This document contains no calculations or measurements, only machine-learned estimates of what each named method would give. Some random noise has been added.

In this work, the complex binding energy for neutral pair from neutral constituents (> 0 is attractive) for Be on Si's site next to interstitial Sc in zinc-blende SiGe (F-43m, an ordered alloy) at the estimated HSE level is 2.5 eV.
If estimated r²SCAN is used for one Zr atom in an interstitial position sitting between the CuAl film and the Si(111) surface (remark: an idealized interface), the resulting bulk-to-interface transfer energy (dopant energy at the best interface site minus that in the semiconductor) is -2.3 eV.
Result for an overlayer of Y(0001) on HfC(001) with Cl at 11.2 atoms per nm² at the buried interface (remark: not checked against measurements), estimated r²SCAN level, film-substrate work of separation (including relaxation, with the impurity remaining on the surface where it is more stable): 0.06 J/m2.
Q: What is the estimated r²SCAN+rVV10 work of separation for an overlayer of Sn(100) on Pd₂Si(101̄1) with O at 9.4 atoms per nm² at the buried interface (remark: this method has passed no lab check, and failed one on pairs that react)? A: 1.4 J/m2.
Property: work of separation (relaxed, with the impurity staying on whichever surface gives the lower energy); system: the Pd(001)/W-ended W₂B(001) stack with 8.1e14 H atoms per square centimetre between the layers (remark: not checked against measurements); estimated r²SCAN value: 3.55 J/m2.
The estimated r²SCAN+rVV10 functional places the interfacial work of separation (both surfaces relaxed, impurity retained by the one that binds it more strongly) for the TiN(001)/Nb₂O₅(111) boundary decorated with F at 0.45 monolayer coverage (remark: this method failed a lab check: a work of adhesion's change between two substrates) at 0.9 J/m2.
Using estimated HSE, we find that the binding energy (positive if they attract) (between neutral defects) for the (Y_Mo + N_S) complex in 2H-MoS₂ (P6₃/mmc) is 0.37 eV.
